According to ML-r²SCAN, orthorhombic Rb₂ZnSn in Cmcm has a mh* of 1.25 m_0. According to ML-r²SCAN, monoclinic ZnCdAg₂GeS₅ in P2₁/c has a mh* of 1.37 m_0. According to ML-r²SCAN, orthorhombic Ta₂Pd₃S₈ in Pbam has a mh* of 1.56 m_0. According to ML-r2SCAN+rVV10, triclinic C₂₄H₁₈Cl₄As₂O₈ in P-1 has a mh* of 8.3 m_0. At the ML-r2SCAN+U level, tetragonal Mn₃Zn₂S₁₀O₁₅ in I4/m shows a mh* of 16.8 m_0. According to ML-r2SCAN+U, triclinic Fe₅As₃O₁₂ in P1 has a mh* of 10.4 m_0. At the ML-r2SCAN+rVV10 level, RbBi in P21/c shows a mh* of 1.73 m_0. According to ML-r²SCAN, orthorhombic La₂PuO₂S₃ in Pnma has a mh* of 2.03 m_0. According to ML-r2SCAN+rVV10, triclinic C₃₂H₃₂N₂O₂ in P-1 has a mh* of 8.5 m_0. At the ML-r2SCAN+U level, triclinic CoNbF₆ in P-1 shows a mh* of 12.0 m_0. At the ML-r²SCAN level, triclinic ZnCu₂GeTeSeS₂ in P-1 shows a mh* of 0.63 m_0. At the ML-r2SCAN+rVV10 level, orthorhombic InS in Pnnm shows a mh* of 0.64 m_0. At the ML-r²SCAN level, Gd2ThO5 in Cmcm shows a mh* of 2.43 m_0. According to ML-r2SCAN+rVV10, monoclinic NaPb₂BiCl₈ in P2/m has a mh* of 1.16 m_0. According to ML-r2SCAN+rVV10, monoclinic Cs₃Sc₂BiTe₆ in C2/m has a mh* of 0.79 m_0. According to ML-r2SCAN+rVV10, triclinic H₂₂C₃₆IN₄ClO₂ in P-1 has a mh* of 5.8 m_0. According to ML-r2SCAN+U, triclinic Li₇ZrNi₈O₁₇ in P-1 has a mh* of 2.97 m_0. According to ML-r2SCAN+rVV10, rhombohedral K₂PbSnCl₆ in R3 has a mh* of 0.70 m_0. According to ML-r2SCAN+rVV10, monoclinic CsBr·2H₂O in P2₁/c has a mh* of 9.4 m_0. At the ML-r2SCAN+rVV10 level, NiBrF in P1 shows a mh* of 1.96 m_0. At the ML-r²SCAN level, weberite-type Ag₂MgGaF₇ shows a mh* of 24.3 m_0. According to ML-r2SCAN+U, trigonal NaLiUCl₆ in P-31c has a mh* of 22.4 m_0. According to ML-r²SCAN, Sr7CaSb8Cl8O16 in Cmcm has a mh* of 3.4 m_0. According to ML-r2SCAN+rVV10, orthorhombic Cd₂BiAlTe₅ in Cmc2₁ has a mh* of 0.68 m_0.